# Estimates from a network trained on simulations for possibly hypothetical materials (not calculations)

Within ML-r²SCAN, Mo$_4$Ta$_3$Sc (P4/mmm) is found to have a transverse sound speed of 2.06 km/s.
Within ML-r2SCAN+rVV10, Pt$_5$Sb$_3$ (P6$_3$/mcm) is found to have a vibrational free energy (50 K) of 17.2 meV/atom.